Machine-learning estimates, not calculations

According to surrogate r2SCAN+rVV10, Zr(0001) on Mo2N(100) (anti-anatase structure) (remark: this method has passed no lab check, and failed one on pairs that react) has a work of separation of 4.49 J/m².